Estimated by a model fitted to DFT

{"formula": "cubic In2O3", "case": "Be on In's site next to interstitial N", "xc": "ML-estimated HSE06", "energy lowering upon pairing, Be_In(0) + N_i(+2) → Be_In–N_i(+2) [eV]": 2.28}
{"formula": "HfZrO4", "sg": "Pc", "case": "interstitial As atoms, q = +3, ordered ferroelectric", "xc": "ML-HSE06", "rate-limiting migration barrier [eV]": 2.06}
{"formula": "baddeleyite (ZrO2)", "case": "nearest-neighbour pair of the Hf_Zr substitutional defect and the Mn-on-Zr substitution", "xc": "estimated HSE06", "energy released by the reaction Hf_Zr(0) + Mn_Zr(+2) → Hf_Zr–Mn_Zr(+2) [eV]": -0.01}
{"formula": "4H-SiC", "case": "As on Si's site next to Zn on Si's site", "xc": "estimated HSE06", "remark": "shallow levels aren't counted", "0/-1 charge-state transition energy above the VBM [eV]": 0.69}